{"formula": "AgCa₁₅Rb₇Cl₃₈", "sg": "P1", "xc": "ML-r²SCAN+rVV10 shifted to the HSE06 gap", "Δn(589 nm)": 0.004}
{"formula": "SnBa₃Te₄", "sg": "Pmn2₁", "case": "(010) surface plane, from the bulk band edges", "xc": "ML-r²SCAN+rVV10", "CBM depth below vacuum [eV]": 2.7}
{"formula": "SrRa₂Se₃", "sg": "P-3m1", "xc": "ML-HSE06", "electronic contribution to the polarizability [Å³ per formula unit]": 28}
{"formula": "Fe₂₀In₁₆Al₂₄Pr₅", "sg": "P2/m", "xc": "ML-r2SCAN", "modulus of elasticity in tension [GPa]": 132}